- Ag₈Ga₈SSe₈Te₇ (space group No. 24): ML-r²SCAN volume 27.0 Å³ per atom
- HgCo2O4 (space group Pc): ML-r2SCAN+rVV10 volume 10.8 Å³ per atom
- Au₆SnSr₁₂ (space group No. 204): ML-r²SCAN volume 35.9 Å³ per atom
- AlIr₄Pr (space group No. 191): ML-r²SCAN volume 17.4 Å³ per atom
- AgLiTe₃Th (space group No. 63): ML-r2SCAN+rVV10 volume 29.7 Å³ per atom
- La₅Li₅Ti₂ (space group No. 12): ML-r²SCAN volume 27.2 Å³ per atom
- IrO₁₃Ti₆Zr₂ (space group No. 143): ML-r²SCAN volume 11.7 Å³ per atom
- Co₆MoV (space group No. 123): ML-r²SCAN volume 11.2 Å³ per atom